ML estimates

[ML-r2SCAN+rVV10] Nb6C5(11-1)/ScAs(100) (remark: this method failed a lab check): work of separation = 1.98 J/m²
[an ML model of a dielectric-dependent hybrid with spin–orbit coupling] β-(In0.25Ga0.75)2O3/β-(Al0.625Ga0.375)2O3 heterojunction, strained to β-Al0.5Ga1.5O3 (010) (remark: this method failed a lab check): electron barrier from the first layer into the second = 1.88 eV
[ML-r2SCAN+rVV10 with HSE06 band edges] Pt2S6V (P-1), N_S, in the growth limit that most favours this defect (remark: further charges may be stable): formation energy with Fermi level in mid gap = 3.05 eV
[ML-r2SCAN+U] Al2Ca2HO13OsSi3(101) surface (P21/m): surface energy = 1.33 J/m2